Wherever a method is named below, the value is a machine-learned estimate of what it would give, not a calculation or measurement. Some random noise has been added.

The short answer is that the estimated HSE06 hybrid DFT binding energy of the complex (neutral pair from neutral constituents, energy cost of separating the pair) for a vacancy–Ga defect pair (V<sub>Se</sub>–Ga<sub>Zn</sub>) in zinc blende ZnSe (F-43m) is 1.4 eV.
Estimated r2SCAN meta-GGA | NiAl(110) in contact with aluminium diboride-structured YB₂(101̄1) across an interface containing 6.3 atoms/nm² of Al (remark: not checked against measurements) | relaxed work of separation (cost per unit area of detaching the film, with the impurity on the more favourable face) | 2.00 J/m²
In the case of an Ag substitutional on Ge complexed with Ag at an interstitial site in zinc-blende SiGe (atomically ordered alloy), the binding energy for neutral defects (positive if bound) from estimated HSE06 hybrid DFT is 1.6 eV.
Going by estimated HSE06 hybrid DFT, the E_b (neutral defects, isolated defects minus complex) for the Mn_Si–Ag_Si center in Si should be 0.33 eV.
For the Fe–O complex (Fe_i–O_Si) in zinc-blende SiGe (F-43m, #216, alloy in an ordered configuration), the pair binding energy (positive means attraction) for neutral defects at the estimated HSE06 hybrid DFT level of theory is 1.90 eV.
According to estimated HSE06 hybrid DFT, the E$_{b}$ (neutral defects, energy released on pairing) for Nb in an interstitial position adjacent to substitutional vanadium on the Mg site in B1 magnesium oxide equals 4.7 eV.
Property: binding energy (positive if they attract) (between neutral defects); system: the Zr–Cu complex (Zr(Al)–Cu(i)) in AlAs; estimated HSE06 hybrid DFT value: 0.7 eV.
Q: What is the estimated HSE06 hybrid DFT binding energy (positive if they attract) (between neutral defects) for the Ta–W complex (Ta_i–W_i) in hafnon (HfSiO4)? A: 1.65 eV.
Method: estimated HSE06 hybrid DFT; property: pair binding energy (neutral pair from neutral constituents, energy released on pairing); structure: the Cd-B pair (Cd_Ge–Bᵢ) in germanium (Ge); value: about 1.6 eV.
Density functional theory with estimated r²SCAN+rVV10 puts the relaxed work of separation (impurity left on the energetically preferred surface) for RuAl(110) on Re-terminated rhenium diboride-structured ReB₂(0001) with 11.8 atoms of C per square nanometre where the two meet (remark: this method has passed no lab check, and failed one on pairs that react) at 4.12 J/m².
